Estimated by a model fitted to DFT

Calculations on Im-3m W(110) on Fm-3m Al(111) with ML-predicted r²SCAN+rVV10 yield a work of separation of 4.3 J/m².
With ML-predicted r²SCAN+rVV10, we obtain for a Cr3Si(100) [Pm-3n]/AuI(001) [P42/ncm] junction (remark: this method failed a lab check: work of separation) a work of separation of 1.2 J/m².
Calculations on an AuSn4(010) [Ccce]/BaMoO3(100) [Pm-3m] junction with ML-predicted r²SCAN+rVV10 yield a work of separation of 1 J/m².
With ML-predicted r²SCAN+rVV10, we obtain for the interface between Cu(111) and MgB-terminated MgB2(10−14) (remark: this method has passed no lab check, and failed one on pairs that react) a work of separation of 2.6 J/m².
With ML-predicted r²SCAN+rVV10, we obtain for a Ca2Al2O5(010) [Ima2]/CoCr2O4(110) [Fd-3m] junction a work of separation of 2 J/m².
With ML-predicted r²SCAN+rVV10, we obtain for an Al2O3(0001) [R-3c]/CaMg2Sb2(10-11) [P-3m1] junction a work of separation of 1.5 J/m².
With ML-predicted r²SCAN+rVV10, we obtain for a HgPo(100) [Fm-3m]/ScTaO4(010) [P2/c] junction (remark: this method failed a lab check: work of separation) a work of separation of 0.4 J/m².
With ML-predicted r²SCAN+rVV10, we obtain for a Co(110) [Fm-3m]/Ba3SiO5(001) [I4/mcm] junction (remark: this method failed a lab check: work of separation) a work of separation of 1.3 J/m².
Calculations on a Pd3Sn(111) [Pm-3m]/Os(0001) [P63/mmc] junction with ML-predicted r²SCAN+rVV10 yield a work of separation of 4 J/m².
Calculations on a KMgF3(100) [Pm-3m]/Sb2Se3(100) [Pnma] junction with ML-predicted r²SCAN+rVV10 yield a work of separation of 0.2 J/m².
Calculations on a CoGa3(100) [P42/mnm]/MoP2(010) [Cmc21] junction with ML-predicted r²SCAN+rVV10 yield a work of separation of 1.7 J/m².
Calculations on a NbC(100) [Fm-3m]/Ti2AlC(0001) [P63/mmc] junction with ML-predicted r²SCAN+rVV10 yield a work of separation of 4.1 J/m².
With ML-predicted r²SCAN+rVV10, we obtain for a LiOH(001) [P4/nmm]/ZrO2(001) [P42/nmc] junction a work of separation of 0.7 J/m².
With ML-predicted r²SCAN+rVV10, we obtain for a WS2(0001) [P63/mmc]/CaMg2Sb2(10-11) [P-3m1] junction a work of separation of 0.4 J/m².
With ML-predicted r²SCAN+rVV10, we obtain for Pnma SrSnO3(101) on P4/nmm LaSF(101) a work of separation of 1.5 J/m².
Calculations on a NiB(110) [Cmcm]/IrF3(10-14) [R-3c] junction with ML-predicted r²SCAN+rVV10 (remark: this method failed a lab check: work of separation) yield a work of separation of 2.7 J/m².
With ML-predicted r²SCAN+rVV10, we obtain for a CsBr(110) [Pm-3m]/GdAlO3(001) [Pnma] junction a work of separation of 0.4 J/m².
With ML-predicted r²SCAN+rVV10, we obtain for a Bi3Se4(0001) [R-3m]/ZrGe2(010) [Cmcm] junction a work of separation of 1.5 J/m².
With ML-predicted r²SCAN+rVV10, we obtain for a Tm(10-10) [P63/mmc]/Ni2Ge(100) [Pnma] junction a work of separation of 3.6 J/m².
Calculations on Pm-3m YAg(110) on Fm-3m Cu(100) with ML-predicted r²SCAN+rVV10 yield a work of separation of 2.8 J/m².
Calculations on an Al(111) [Fm-3m]/W(111) [Pm-3n] junction with ML-predicted r²SCAN+rVV10 yield a work of separation of 4.9 J/m².
Calculations on a CrB(021) [Cmcm]/HfSiO4(110) [I41/amd] junction with ML-predicted r²SCAN+rVV10 (remark: this method failed a lab check: work of separation) yield a work of separation of 2 J/m².
With ML-predicted r²SCAN+rVV10, we obtain for a NbGe2(10-10) [P6222]/W(100) [Pm-3n] junction a work of separation of 4.8 J/m².
Calculations on a TaN(10-11) [P-62m]/Pd7Se2(001) [P21/c] junction with ML-predicted r²SCAN+rVV10 yield a work of separation of 2.8 J/m².